Estimates for ideal, clean interfaces

Fm-3m NiSi2(110) on I4/mmm In(001) | ML-predicted r2SCAN+rVV10 | work of interfacial separation: 1.24 J/m2
Zr5Te4 (110) covered by Ag (111) | ML-predicted r2SCAN+rVV10 | work of interfacial separation: 1.21 J/m2
Ibam Ti6Ge5(010) on Cmc21 Rb2Se3(010) | ML-predicted r2SCAN+rVV10 (remark: this method failed a lab check: work of separation) | work of interfacial separation: 1.37 J/m2
C2/c Cu6Sn5(001) on Pnnm CuSe2(010) | ML-predicted r2SCAN+rVV10 | work of interfacial separation: 1.17 J/m2